Estimated by a model fitted to DFT

crystal & functional & remark & ideal work of separation (W$_{sep}$) [J/m²] \\
\hline
HgF$_{2}$(111) [Fm$\bar{3}$m] covered by PbTe(100) [Fm$\bar{3}$m] & ML-predicted r2SCAN+rVV10 & - & 0.97 \\
GeSe(001) [Pnma] covered by ScPd$_{3}$(110) [Pm$\bar{3}$m] & ML-predicted r2SCAN+rVV10 & this method failed a lab check: work of separation & 2.42 \\
Pm-3m MgPd(110) on P21/m Pt6Si5(001) & ML-predicted r2SCAN+rVV10 & - & 2.87 \\
Ga(100) [Cmce] covered by W(110) [Im$\bar{3}$m] & ML-predicted r2SCAN+rVV10 & - & 3.49 \\
Ta(110) [Im$\bar{3}$m] covered by B$_{13}$C$_{2}$(01$\bar{1}$2) [R$\bar{3}$m] & ML-predicted r2SCAN+rVV10 & - & 5.08 \\
P42/n Zr3Si(110) on P63/mcm Zr5Si3(10-10) & ML-predicted r2SCAN+rVV10 & - & 3.98 \\
BN(0001) [P6$_{3}$/mmc] covered by TaO$_{2}$(110) [P4$_{2}$/mnm] & ML-predicted r2SCAN+rVV10 & this method failed a lab check: work of separation & 0.37 \\
LaZn(111) [Pm$\bar{3}$m] covered by Pd$_{7}$Se$_{2}$(100) [P2$_{1}$/c] & ML-predicted r2SCAN+rVV10 & - & 3.8 \\